Approximate values from a learned model (not first-principles results):

When a cubic SrS(100)/rhombohedral Ba2PCl(01-12) junction, fit 2 is calculated with ML-r2SCAN+rVV10 with HSE06 band edges, the valence band offset ΔEv (positive if lower in the substrate) is -1.71 eV.
We ran ML-r2SCAN+rVV10 with HSE06 band edges on Fm-3m BaO(100) on P63mc ZnO(10-10) and found that its valence band offset ΔEv (positive if lower in the substrate) is 0.59 eV.
When a monoclinic NiPS3(001)/c-BN(110) junction is calculated with ML-r2SCAN+rVV10 with HSE06 band edges, the valence band offset ΔEv (positive if lower in the substrate) is 1.08 eV.
When a fluorite CaF2(111)/cubic Ge(110) junction is calculated with ML-r2SCAN+rVV10 with HSE06 band edges, the valence band offset ΔEv (positive if lower in the substrate) is -5.93 eV.
When Pnma NdRhO3(001) on Cmc21 Sr2Nb2O7(010) is calculated with ML-r2SCAN+rVV10 with HSE06 band edges (remark: 4f levels left out), the valence band offset ΔEv (positive if lower in the substrate) is 2.24 eV.
When a tetragonal HfO2(001)/cubic HfPdSn(100) junction is calculated with ML-r2SCAN+rVV10 with HSE06 band edges, the valence band offset ΔEv (positive if lower in the substrate) is -4.59 eV.
We ran ML-r2SCAN+rVV10 with HSE06 band edges on a half-Heusler NbFeSb(100)/cubic CaTe(100) junction, fit 2 and found that its valence band offset ΔEv (positive if lower in the substrate) is 0.77 eV.
When a perovskite YScO3(110)/tetragonal CaHI(001) junction is calculated with ML-r2SCAN+rVV10 with HSE06 band edges, the valence band offset ΔEv (positive if lower in the substrate) is 0.59 eV.
We ran ML-r2SCAN+rVV10 with HSE06 band edges on a tetragonal BaZrN2(001)/cubic Si(100) junction, fit 4 and found that its valence band offset ΔEv (positive if lower in the substrate) is -0.60 eV.
When a chalcopyrite MgGeAs2(001)/orthorhombic CaCl2(010) junction is calculated with ML-r2SCAN+rVV10 with HSE06 band edges, the valence band offset ΔEv (positive if lower in the substrate) is 3.36 eV.
We ran ML-r2SCAN+rVV10 with HSE06 band edges on P4/nmm LaOF(001) on R-3m RbSmSe2(11-20) (remark: 4f levels left out) and found that its valence band offset ΔEv (positive if lower in the substrate) is -1.86 eV.
When a trigonal HfS2(0001)/cubic Ge(110) junction is calculated with ML-r2SCAN+rVV10 with HSE06 band edges, the valence band offset ΔEv (positive if lower in the substrate) is -1.47 eV.